Approximate values from a learned model for materials that may not exist (not calculations):

ML-r2SCAN run on Hf4Tl3PbC2 (space group P2/c) finished: modulus of elasticity in shear = 44.2 GPa
ML-r²SCAN+rVV10 with HSE06 band edges run on ordered AgIn0.5Al0.5Te2 (space group I-4), H interstitial defect, defect formation energy minimized over growth conditions (remark: further charges may be stable) finished: midgap formation energy = 1.80 eV
ML-r²SCAN+rVV10 run on Nb3Te4(10-10) grown on Ni3Sn4(20-1) (remark: this method failed a lab check) finished: interfacial work of separation = 1.39 J/m²
ML-r2SCAN run on crystalline W3TiN4 on amorphous HfO2 (remark: a learned potential made the glass) finished: work of adhesion Wad for rigid separation = 2.39 J/m²